Machine-learning estimates, not calculations

compound & symmetry & case & method & remark & result \\
\hline
β-Si$_3$N$_4$ & P6$_3$/m, No. 176 & Na$_\text{Si}$-V$_\text{N}$ complex & surrogate HSE06 hybrid DFT & - & complex binding energy (> 0 is attractive) for Fermi energy at the valence band edge 3.11 eV \\
theta-Al$_2$O$_3$ & - & Ca$_\text{Al}$-Y$_\text{Al}$ complex & estimated HSE06 hybrid DFT & shallow levels aren't counted & trap depth E$_c$ − E$_t$ (+/0) 6.08 eV \\
ZnS & F-43m & Zr migration by the vacancy mechanism, zinc-blende, on Zn's site, paired with a vacancy of Zn, charge 0 & surrogate HSE06 hybrid DFT & - & migration barrier 1.64 eV \\
monoclinic ZrO$_2$ & P2$_1$/c, No. 14 & K$_\text{Zr}$-N$_\text{O}$ complex & estimated HSE06 hybrid DFT & - & complex binding energy (> 0 is attractive) for K$_\text{Zr}^{3-}$ + N$_\text{O}^{2+}$ ⇌ (K$_\text{Zr}$–N$_\text{O}$)$^{-}$ 2.26 eV \\
alpha-quartz GeO$_2$ & P3$_1$21, No. 152 & Cl$_\text{O}$-Hf$_\text{Ge}$ complex & ML-predicted HSE06 hybrid DFT & shallow levels aren't counted & trap level E$_t$ − E$_v$ (+/0) 5.1 eV \\
zinc-blende AlAs & - & Al$_\text{As}$-B$_\text{Al}$ complex & ML-HSE06 hybrid DFT & shallow levels aren't counted & trap level E$_t$ − E$_v$ (2+/+) 0.04 eV \\
C & Fd-3m & O migration by the vacancy mechanism, diamond-cubic, on C's site, paired with a vacancy of C, charge 0 & ML-HSE06 hybrid DFT & - & migration barrier 6.5 eV \\
h-BN & - & Ti$_\text{B}$-H$_\text{i}$ complex & ML-estimated HSE06 hybrid DFT & shallow levels aren't counted & trap level E$_t$ − E$_v$ (+/0) 1.51 eV \\
sinoite (Si$_2$N$_2$O) & - & O$_\text{N}$-Be$_\text{i}$ complex & estimated HSE06 hybrid DFT & shallow levels aren't counted & trap level E$_t$ − E$_v$ (2-/3-) 6.3 eV \\
wurtzite AlN & P6$_3$mc, No. 186 & Fe$_\text{Al}$-N$_\text{i}$ complex & ML-HSE06 hybrid DFT & - & complex binding energy (> 0 is attractive) for Fe$_\text{Al}^{0}$ + N$_\text{i}^{-}$ ⇌ (Fe$_\text{Al}$–N$_\text{i}$)$^{-}$ 0.95 eV \\
4H-SiC & P63mc & O on C's site next to interstitial Li & surrogate HSE06 hybrid DFT & - & complex binding energy (> 0 is attractive) for O$_\text{C}^{2+}$ + Li$_\text{i}^{+}$ ⇌ (O$_\text{C}$–Li$_\text{i}$)$^{3+}$ -0.86 eV \\
monoclinic HfO$_2$ & P2$_1$/c, No. 14 & F$_\text{O}$-Cu$_\text{i}$ complex & ML-HSE06 hybrid DFT & shallow levels aren't counted & trap level E$_t$ − E$_v$ (2+/0) 4.49 eV \\
monoclinic HfZrO$_4$ & Pc, No. 7 & Al$_\text{Zr}$-Sb$_\text{Zr}$ complex, chemically ordered alloy & ML-predicted HSE06 hybrid DFT & - & complex binding energy (> 0 is attractive) for Al$_\text{Zr}^{-}$ + Sb$_\text{Zr}^{-}$ ⇌ (Al$_\text{Zr}$–Sb$_\text{Zr}$)$^{2-}$ 0.16 eV \\
cubic InP & F$\bar{4}$3m, No. 216 & Fe$_\text{In}$-H$_\text{i}$ complex & ML-predicted HSE06 hybrid DFT & - & complex binding energy (> 0 is attractive) for neutral pair from neutral constituents 1.67 eV \\
cubic MgO & Fm$\bar{3}$m, No. 225 & P$_\text{Mg}$-V$_\text{Mg}$ complex & surrogate HSE06 hybrid DFT & - & complex binding energy (> 0 is attractive) for neutral pair from neutral constituents 8.45 eV \\
zinc-blende CdTe & - & V$_\text{Cd}$-mediated Si$_\text{Cd}$ diffusion, q = 0 & estimated r2SCAN meta-GGA & - & migration barrier 1.99 eV \\
Si-I & - & C$_\text{Si}$-Mn$_\text{i}$ complex & ML-estimated HSE06 hybrid DFT & - & complex binding energy (> 0 is attractive) for C$_\text{Si}^{0}$ + Mn$_\text{i}^{0}$ ⇌ (C$_\text{Si}$–Mn$_\text{i}$)$^{0}$ 0.19 eV \\
quartz (SiO$_2$) & P3$_2$21, No. 154 & C$_\text{O}$-Cu$_\text{Si}$ complex & estimated HSE06 hybrid DFT & - & complex binding energy (> 0 is attractive) for Fermi energy at mid-gap 4.09 eV \\
anatase TiO$_2$ & - & Be$_\text{Ti}$-Y$_\text{Ti}$ complex & ML-estimated HSE06 hybrid DFT & - & complex binding energy (> 0 is attractive) for Be$_\text{Ti}^{0}$ + Y$_\text{Ti}^{0}$ ⇌ (Be$_\text{Ti}$–Y$_\text{Ti}$)$^{0}$ 1.13 eV \\
rhombohedral LaAlO$_3$ & - & diffusion of interstitial Au, q = -1 & surrogate r2SCAN meta-GGA & - & migration barrier 1.17 eV \\
monoclinic InGaZnO$_4$ & P2/m, No. 10 & Se$_\text{O}$-V$_\text{In}$ complex, chemically ordered alloy & ML-estimated HSE06 hybrid DFT & shallow levels aren't counted & trap level E$_t$ − E$_v$ (-/3-) 2.43 eV \\
zinc-blende GaP & - & diffusion of interstitial O, q = -2 & estimated HSE06 hybrid DFT & - & migration barrier 1.82 eV \\
sphalerite ZnSe & - & Te$_\text{Se}$-Na$_\text{i}$ complex & ML-HSE06 hybrid DFT & - & complex binding energy (> 0 is attractive) for Te$_\text{Se}^{0}$ + Na$_\text{i}^{+}$ ⇌ (Te$_\text{Se}$–Na$_\text{i}$)$^{+}$ 0.13 eV \\
2H-MoS$_2$ & P6$_3$/mmc, No. 194 & B$_\text{Mo}$-Ge$_\text{Mo}$ complex & ML-predicted HSE06 hybrid DFT & shallow levels aren't counted & trap level E$_t$ − E$_v$ (2-/3-) 0.98 eV \\